Estimates for ideal, clean interfaces

Calculations on a bcc Mo (110)/orthorhombic MoO₃ (100) stack with estimated r2SCAN+rVV10 (remark: this method failed a lab check: work of separation) yield a work of separation of 2.51 J/m².
Calculations on P63/mmc Ti2AlC(0001) on I4/mmm Pt2Si(112) with estimated r2SCAN+rVV10 yield a work of separation of 4.59 J/m².
Calculations on Ni (001) in contact with bismite-type Bi₂O₃ (010) with estimated r2SCAN+rVV10 (remark: this method failed a lab check: a work of adhesion's change between two substrates) yield a work of separation of 1.34 J/m².
With estimated r2SCAN+rVV10, we obtain for a NaTl-type LiGa (110)/cubic Y₃Al₅O₁₂ (110) stack (remark: this method failed a lab check: work of separation) a work of separation of 1.91 J/m².
Calculations on a cubic YB₆ (110)/orthorhombic Zn₂SnO₄ (001) [spinel (100)] stack with estimated r2SCAN+rVV10 (remark: this method failed a lab check: work of separation) yield a work of separation of 2.5 J/m².
With estimated r2SCAN+rVV10, we obtain for a cubic Co₂MnGa (110)/rhombohedral Ba₃As₂O₈ (0001) stack (remark: this method failed a lab check: work of separation) a work of separation of 0.43 J/m².
With estimated r2SCAN+rVV10, we obtain for a cubic TaC (100)/post-perovskite CaPtO₃ (010) stack (remark: this method failed a lab check: work of separation) a work of separation of 1.5 J/m².
With estimated r2SCAN+rVV10, we obtain for a cubic LuMg (110)/tetragonal ZnF₂ (110) stack (remark: this method failed a lab check: work of separation) a work of separation of 3.24 J/m².
With estimated r2SCAN+rVV10, we obtain for a tetragonal YB₄ (100)/hexagonal YGa₂ (0001) stack a work of separation of 2.75 J/m².
Calculations on a tetragonal Ta₅Ge₃ (110)/tetragonal W₅Si₃ (110) stack with estimated r2SCAN+rVV10 yield a work of separation of 5.28 J/m².
With estimated r2SCAN+rVV10, we obtain for a hexagonal Mn₅Ge₃ (101̄0)/B2 ErMg (100) stack a work of separation of 2.7 J/m².
With estimated r2SCAN+rVV10, we obtain for a hexagonal SrCuAs (101̄0)/cubic SrO (100) stack a work of separation of 0.82 J/m².
With estimated r2SCAN+rVV10, we obtain for an AuCu3-type TmIn₃ (111)/body-centered tetragonal In (110) stack a work of separation of 1.28 J/m².
Calculations on Im-3m W(110) on I-42d MgGeAs2(001) with estimated r2SCAN+rVV10 (remark: this method failed a lab check: work of separation) yield a work of separation of 2.91 J/m².
Calculations on a tetragonal YSi₂ (001)/orthorhombic CuSbS₂ (001) stack with estimated r2SCAN+rVV10 (remark: this method failed a lab check: work of separation) yield a work of separation of 0.92 J/m².
With estimated r2SCAN+rVV10, we obtain for Pm-3n Nb3Sn(110) on P63/mmc Co(10-10) a work of separation of 4.19 J/m².